Within ML-HSE06 + spin-orbit coupling, In0.8125Ga0.1875As/In0.0625Al0.9375P0.125Sb0.875 on In0.5Al0.5As(001) (remark: this method failed a lab check) is found to have a VBO (In₀.₈₁₂₅Ga₀.₁₈₇₅As relative to In₀.₀₆₂₅Al₀.₉₃₇₅P₀.₁₂₅Sb₀.₈₇₅) of -0.31 eV. a Sr₂Si(100) (Pnma)/AlAs(110) (F-43m) stack was studied in ML-r2SCAN+rVV10 with HSE06 band edges, where its VBO (Sr₂Si relative to AlAs) equals 0.96 eV. Within ML-DFT (r2SCAN), the (111) surface of FePdB in Fmmm is found to have a surface energy per unit area of 1.92 J m-2. C₁₀H₈I₂O₂Zn in C2/c was studied in ML-r2SCAN+rVV10, where its electron band mass equals 4.5 mₑ. Hᵢ in dicalcium silicide (Ca₂Si) in P4/nmm (in the growth environment that most promotes this defect) was studied in ML-r2SCAN with HSE06 band edges (remark: further charges may be stable), where its formation energy with the Fermi level at midgap equals 0.40 eV. Within ML-r2SCAN+rVV10, a (0 1 1) slab of Ba₂Hf₃Se₈ in Fmm2 is found to have a surface energy per unit area of 0.52 J m-2. Sr₂Ge₃TiO₁₀ in P2₁ was studied in an ML model of a calculation of effective masses (r2SCAN on HSE06's structure, without spin-orbit coupling), where its mean hole effective mass m_h* equals 6.6 mₑ. Within ML-r2SCAN+rVV10, NaY₂InS₄ in R-3m is found to have a formation energy per atom of -1.88 eV atom⁻¹. Pd(111) on TiO2(101) (anatase structure) was studied in ML-r2SCAN+rVV10 with HSE06 band edges, where its electron injection barrier equals 0.46 eV. Within ML-DFT (r2SCAN), a (10-10) slab of FRhGa in P6₃/mmc is found to have a work function φ of 4.88 eV. ordered Rb₀.₂₅K₀.₅Na₀.₂₅I in P2/m was studied in ML-r2SCAN+rVV10, where its hole mass equals 2.47 mₑ. Zn₆GaBN₆ in P2₁/c was studied in ML-DFT (r2SCAN), where its formation energy per atom equals -0.23 eV atom⁻¹. monolayer WSSe (Se side down) on Hf(10-10) was studied in ML-r2SCAN+rVV10, where its unrelaxed work of separation W_sep equals 1.50 J m-2. silicon magnesium lanthanum oxynitride glass (Si0.79Mg0.16La0.05O1.507N0.205) was studied in ML-DFT (r2SCAN) (remark: a learned potential made the glass), where its total dielectric constant (electronic + ionic) equals 6.34. Within ML-DFT (r2SCAN), Pd and Ta on each other's sites in TiTaPd in P4/nmm (charge: 0) is found to have a formation energy of a pair of neighbouring anti-site defects of 1.31 eV. a film of NbSe₂(0001) (P6₃/mmc) on YCrO₃(100) (Pnma) was studied in ML-r2SCAN+rVV10 with HSE06 band edges (remark: this method failed a lab check), where its electron injection barrier equals 3.01 eV. amorphous Ga62In29Ge9 oxide was studied in ML-r2SCAN+rVV10 (remark: a learned potential made the glass), where its elastic modulus (E) equals 110 GPa. Within ML-HSE06 + spin-orbit coupling, Si₁₋ₓGeₓ (x = 0.09375)/Al₀.₄₃₇₅Ga₀.₅₆₂₅As₀.₇₅P₀.₂₅, coherently strained to (110)-oriented InAs (remark: this method failed a lab check) is found to have a VBO (Si₀.₉₀₆₂₅Ge₀.₀₉₃₇₅ relative to Al₀.₄₃₇₅Ga₀.₅₆₂₅As₀.₇₅P₀.₂₅) of 0.25 eV. Within ML-DFT (r2SCAN), a (1 0 0) slab of NaNbO₂F₂ in P2₁/c is found to have an ionization energy of 6.98 eV. Within ML-DFT (r2SCAN), SrAgAl in Pmmn is found to have a predicted VBM–CBM gap of 0.00 eV. Within ML-DFT (r2SCAN), amorphous HfSiO₄ with a crystalline MoNi metal gate, with 7 O/nm² at the interface (remark: a learned potential made the glass; this method failed a lab check) is found to have an effective work function (EWF) of 5.35 eV. AlAs0.3125P0.6875/In0.1875Al0.8125P on GaAs(001) was studied in ML-HSE06 + spin-orbit coupling (remark: this method failed a lab check), where its CBO (In₀.₁₈₇₅Al₀.₈₁₂₅P relative to AlAs₀.₃₁₂₅P₀.₆₈₇₅) equals 0.05 eV. Ba₃SrCa₂MgAlZn in I4/mmm was studied in ML-DFT (r2SCAN), where its electrical resistivity at 300 K equals 68 μΩ·cm. La3Rh2Ge7 in Cmmm was studied in ML-DFT (r2SCAN), where its formation energy per atom equals -0.77 eV atom⁻¹.